Neural-network predictions for materials that may not exist.

Co₃Te₄ in C2/m, #12
functional: ML-r2SCAN
Im ε_inter at ħω = 0.5 eV: 33.7

Sr₂Zr₇O₁₆ in R-3, #148
functional: ML-HSE06
predicted direct band gap: 5.76 eV

AgCuF4 in P21/c
functional: ML-r2SCAN
bulk modulus under hydrostatic loading: 57 GPa

Sc₃HfCu₂ in P4mm, #99
functional: ML-r2SCAN
unscreened intraband plasma energy: 3.17 eV

ZrTeS4 in P2/m, at 300 K
functional: ML-r2SCAN+rVV10
anharmonic phonon linewidth as a percentage of phonon frequency (weighted by heat capacity): 5.10

MgLaRhPt in Amm2
functional: ML-r2SCAN
predicted band gap including spin-orbit coupling: 0.00 eV

I4/mmm WSi2(001) on P4/nmm Bi2OS2(001)
functional: ML-r2SCAN+rVV10
interface dipole (ID): 0.41 eV

La₃O₄Br in P4/mmm, #123
functional: ML-r2SCAN shifted to the HSE06 gap+SOC
Abbe number: 36.4

Sr2BaCu4As3 in P2
functional: ML-r2SCAN
Im ε_inter at ħω = 0.75 eV: 5.8

AuW₅Se₄ in I4/mmm, #139
functional: ML-r2SCAN
dip reflectivity R_dip: 41.1 %

ScSiGa₅ in P4/mmm, #123
functional: ML-r2SCAN
wavelength of the dip in R(λ): 502 nm

V₃Cr₂Sc in P4/mmm, #123
functional: ML-r2SCAN
remark: probably metallic, and in good metals electrons carry most of the heat
κL,min: 1.04 W m⁻¹ K⁻¹

YTaO4 in P2/c
functional: ML-r2SCAN
elastic modulus c12: 101 GPa

Mn3Ni3Ge2 in R3m
functional: ML-r2SCAN
degree of spin polarization of the current: 48 %

Cs₂Sn₂Ge₂O₉ in Cc, #9
functional: ML-r2SCAN shifted to the HSE06 gap
refractive index n (λ = 589 nm): 1.78

Ca₂PaN₃ in C2/m, #12
functional: ML-r2SCAN shifted to the HSE06 gap
Δn (long-wavelength limit): 0.063

Ta₆PdSe₂ in P-62m, #189
functional: ML-r2SCAN
SOC-corrected cohesive energy: 6.25 eV atom⁻¹

HfFeCoZn in F-43m, #216
functional: ML-r2SCAN
d ln M/d ln V: 1.63

Pd₈PtSb₂ in C2/m, #12
functional: ML-r2SCAN
CIELAB lightness: 81.6

Be₂Zn₃Sn₄C₃N₁₀ in P-1, #2
functional: ML-r2SCAN+rVV10
κL,min: 0.91 W m⁻¹ K⁻¹

Sr₂BiScS₅ in Cmc2₁, #36
functional: ML-r2SCAN+rVV10
electron DOS effective mass: 1.29 m₀

Cs2CoAgH6 in P-3m1
functional: ML-r2SCAN shifted to the HSE06 gap
direct absorption onset at α = 10 μm⁻¹: 4.42 eV

Pd₂IrSn₂ in Cmc2₁, #36
functional: ML-r2SCAN
R(450 nm): 47.3 %

I-42d CuAlSe2(110) on Pnma Sb2Se3(100)
functional: ML-r2SCAN+rVV10 with HSE06 band edges
conduction band offset ΔEc (positive if lower in Sb₂Se₃): 1.30 eV

Ti₃Mg₂CuZn₂Si in Amm2, #38
functional: ML-r2SCAN
lowest volume plasmon energy Ep: 15.1 eV

ZnCr₅Sb₈ in Cm, #8
functional: ML-r2SCAN
mean-field ordering temperature: 787 K

Cs₆K₃Al₃Fe₂F₂₄ in P2₁3, #198
functional: ML-r2SCAN+U shifted to the HSE06 gap
predicted onset energy in excess of the band gap Eg: 0.881 eV

NaSn2(PO4)3 in C2/c
functional: ML-r2SCAN
vibrational Helmholtz energy A_vib at 50 K: 90.4 meV atom⁻¹

Ba₃Cr₂TeO₉ in C2/m, #12
functional: ML-r2SCAN+U shifted to the HSE06 gap
refractive index nc at 589 nm: 2.20

Tl₃Co₂F₉ in P6₃/mmc, #194, at 300 K
functional: ML-r2SCAN+U
lattice thermal conductivity: 0.68 W m⁻¹ K⁻¹

Cd₂BeO₃ in Imm2, #44, at 300 K
functional: ML-r2SCAN
median group velocity of heat-carrying phonons: 2.44 km/s

ordered MgBr₀.₅Cl₁.₅ in R-3m, #166, S_Cl defect
functional: ML-DD-RSH-CAM
remark: further charges may be stable
donor level (1+/0) below Ec: 5.89 eV